Surrogate-model predictions

{"compound": "Ag3Sn(001) [Pmmn] covered by In(110) [I4/mmm]", "method": "estimated r2SCAN+rVV10", "interfacial work of separation [J m-2]": 1.18}
{"compound": "Pm-3m TbZn(100) on Pm-3m Ba3SnO(110)", "method": "estimated r2SCAN+rVV10", "interfacial work of separation [J m-2]": 1.2}
{"compound": "NbN(100) [Fm-3m] covered by PtGe2(101) [Pnnm]", "method": "estimated r2SCAN+rVV10", "interfacial work of separation [J m-2]": 1.93}
{"compound": "Nb2C(011) [Pnma] covered by Cd(10-11) [P63/mmc]", "method": "estimated r2SCAN+rVV10", "interfacial work of separation [J m-2]": 2.45}
{"compound": "Sr2NI(11-20) [R-3m] covered by Ir(110) [Fm-3m]", "method": "estimated r2SCAN+rVV10", "remark": "this method failed a lab check: work of separation", "interfacial work of separation [J m-2]": 2.02}
{"compound": "CrB(021) [Cmcm] covered by MoP(10-10) [P-6m2]", "method": "estimated r2SCAN+rVV10", "interfacial work of separation [J m-2]": 4.65}
{"compound": "F-43m InP(111)B on P-3m1 MgI2(0001)", "method": "estimated r2SCAN+rVV10", "interfacial work of separation [J m-2]": 0.2}
{"compound": "Cu2O(111) [Pn-3m] covered by TbVO4(110) [I41/amd]", "method": "estimated r2SCAN+rVV10", "interfacial work of separation [J m-2]": 1.25}
{"compound": "CdCl2(0001) [R-3m] covered by LaNi2(111) [Fd-3m]", "method": "estimated r2SCAN+rVV10", "remark": "this method failed a lab check: work of separation", "interfacial work of separation [J m-2]": 0.69}
{"compound": "InGaN2(110) [Pmc21] [wurtzite (10-10)] covered by Ac(100) [Fm-3m]", "method": "estimated r2SCAN+rVV10", "remark": "this method failed a lab check: work of separation", "interfacial work of separation [J m-2]": 2.23}
{"compound": "AlF3(01-12) [R-3c] covered by TiTe2(0001) [P-3m1]", "method": "estimated r2SCAN+rVV10", "remark": "this method failed a lab check: work of separation", "interfacial work of separation [J m-2]": 0.18}
{"compound": "TbZn(110) [Pm-3m] covered by ThSe(100) [Fm-3m]", "method": "estimated r2SCAN+rVV10", "interfacial work of separation [J m-2]": 1.54}
{"compound": "Ba(110) on TaN(001) (rock salt structure)", "method": "estimated r2SCAN+rVV10", "remark": "this method has passed no lab check, and failed one on pairs that react", "interfacial work of separation [J m-2]": 1.18}
{"compound": "YB12(110) [Fm-3m] covered by Pb(100) [Fm-3m]", "method": "estimated r2SCAN+rVV10", "interfacial work of separation [J m-2]": 1.47}
{"compound": "TbVO4(100) [I41/amd] covered by MgCl2(0001) [P-3m1]", "method": "estimated r2SCAN+rVV10", "interfacial work of separation [J m-2]": 0.31}
{"compound": "Ta5Ge3(101) [I4/mcm] covered by ThRh3(111) [Pm-3m]", "method": "estimated r2SCAN+rVV10", "interfacial work of separation [J m-2]": 4.27}
{"compound": "RbO(001) [Immm] covered by HfMo2(110) [Fd-3m]", "method": "estimated r2SCAN+rVV10", "remark": "this method failed a lab check: work of separation", "interfacial work of separation [J m-2]": 0.44}
{"compound": "R-3m Bi2Te2S(0001) on C2/m Lu2Si2O7(010)", "method": "estimated r2SCAN+rVV10", "interfacial work of separation [J m-2]": 0.43}
{"compound": "PtCoO2(01-12) [R-3m] covered by PtSn(10-10) [P63/mmc]", "method": "estimated r2SCAN+rVV10", "interfacial work of separation [J m-2]": 1.52}
{"compound": "SrAgP(10-10) [P63/mmc] covered by RbHoS2(10-14) [R-3m]", "method": "estimated r2SCAN+rVV10", "interfacial work of separation [J m-2]": 0.71}
{"compound": "Fm-3m Co2FeAl(111) on P6/mmm CoSn(10-10)", "method": "estimated r2SCAN+rVV10", "interfacial work of separation [J m-2]": 3.54}
{"compound": "SrSb2O6(11-20) [P-31m] covered by MoS2(0001) [P63/mmc]", "method": "estimated r2SCAN+rVV10", "interfacial work of separation [J m-2]": 0.34}
{"compound": "Rh(001) on TaN(10−10) (tungsten carbide structure)", "method": "estimated r2SCAN+rVV10", "remark": "this method has passed no lab check, and failed one on pairs that react", "interfacial work of separation [J m-2]": 3.19}
{"compound": "I41md TaAs(001) on Fm-3m Fe3Al(100)", "method": "estimated r2SCAN+rVV10", "interfacial work of separation [J m-2]": 4.96}